Surrogate-model predictions

| formula | symmetry | system | theory | remark | result |
|---|---|---|---|---|---|
| h-BN | P63/mmc | W substituting for B next to a V_N vacancy | ML-predicted HSE06 | shallow levels aren't counted | ε(0/-1) − E_V 4.35 eV |
| silicon | - | Sb on Si's site next to interstitial Cu | ML-predicted HSE06 | shallow levels aren't counted | +2/+1 level, VBM-referenced 0.63 eV |
| rhombohedral LaAlO3 | - | one Co atom in an interstitial position with the Hf-on-La substitution as its nearest neighbour | surrogate HSE06 | - | neutral-state association energy 0.77 eV |
| hafnon, HfSiO4 | - | complex of As at a Hf site and Mg substituting for Si | ML-estimated HSE06 | shallow levels aren't counted | ε(+2/+1) − E_V 0.4 eV |